Calculated results with some random noise added

When a Ga vacancy paired with a Mn-for-Ga substitution in wurtzite GaN is calculated with approximate hybrid DFT (HSE06), the E_bind (Mn_Ga′ + V_Ga′ -> (Mn_Ga–V_Ga)′′, energy released on pairing) is 0.27 eV.
We ran approximate hybrid DFT (HSE06) on a C vacancy paired with a B-for-C substitution in zinc-blende SiC and found that its E_bind (B_C′ + V_C•• -> (B_C–V_C)•, energy released on pairing) is 0.65 eV.
We ran approximate hybrid DFT (HSE06) on a Si-for-B substitution paired with a Mg-for-B substitution in hexagonal BN (remark: the host may rearrange around Mg_B–Si_B(-1)) and found that its E_bind (Mg_B′ + Si_B× -> (Mg_B–Si_B)′, energy released on pairing) is 0.66 eV.
When C on O's site next to Ga on Hf's site in HfZrO4 (space group Pc) (an ordered alloy) is calculated with approximate hybrid DFT (HSE06) (remark: the host may rearrange around C_O–Ga_Hf(+5); C_O–Ga_Hf(+5) may not be converged; the host may rearrange around C_O(+6); C_O(+6) may not be converged), the E_bind (C_O•••••• + Ga_Hf′ -> (C_O–Ga_Hf)•••••, energy released on pairing) is 2.5 eV.